## LiAgPa2S6 in R3
ML-r2SCAN meta-GGA results
K0: 60 GPa

## Sr2AuAs4 in P-6
ML-r2SCAN+rVV10 results
K0: 52 GPa

## La2CuSc4 in P-4m2, tetragonal
ML-r2SCAN+rVV10 results
K0: 48 GPa

## Y2CSe in R-3m, rhombohedral
ML-r2SCAN+rVV10 results
K0: 106 GPa

## FeNi2Au2 in C2/m
ML-r2SCAN meta-GGA results
K0: 174 GPa

## MgPt3O6 in Cmmm, orthorhombic
ML-r2SCAN meta-GGA results
K0: 215 GPa

## CsCrP2O7 in P2_1/c, monoclinic
ML-r2SCAN+U results
K0: 71 GPa

## SrNi2Al9 in P6/mmm, hexagonal
ML-DFT (PBEsol) results
K0: 84 GPa

## ZnRh2SiS6 in P2_1/c, monoclinic
ML-r2SCAN+rVV10 results
K0: 82 GPa

## Mn2Co4Ga2C in I4/mmm, tetragonal
ML-r2SCAN meta-GGA results
K0: 182 GPa

## CrTi2O6 in C2/m, monoclinic
ML-r2SCAN+U results
K0: 217 GPa

## Co3Re2B2 in Cmmm, orthorhombic
ML-r2SCAN meta-GGA results
K0: 294 GPa

## Sr2AlInO6 in Fm-3m, cubic
ML-DFT (PBEsol) results
K0: 148 GPa

## Mg2SiTe4 in P-42m, tetragonal
ML-r2SCAN+rVV10 results
K0: 29 GPa

## Y2ZrSiP2S12 in P-1
ML-r2SCAN+rVV10 results
K0: 25 GPa

## Ba4Ra4Se5S2 in Immm
ML-r2SCAN meta-GGA results
K0: 38 GPa

## Ti6ON2 in P-31m
ML-r2SCAN+rVV10 results
K0: 202 GPa

## Ra3Ru2O9 in R-3c, rhombohedral
ML-r2SCAN meta-GGA results
K0: 73 GPa

## Ca3Zn2FeCo2O10 in C2/c
ML-r2SCAN+U results
K0: 146 GPa

## Ca2Co5Si4 in Fmmm, orthorhombic
ML-r2SCAN meta-GGA results
K0: 124 GPa

## CaMnPH in P4/nmm, tetragonal
ML-r2SCAN+rVV10 results
K0: 57 GPa

## Ba6HfO8 in Fm-3m, cubic
ML-r2SCAN meta-GGA results
K0: 79 GPa

## VW2Ir3 in Pmmm, orthorhombic
ML-r2SCAN meta-GGA results
K0: 336 GPa

## CoMg2Si2 in I4/mmm, tetragonal
ML-r2SCAN meta-GGA results
K0: 91 GPa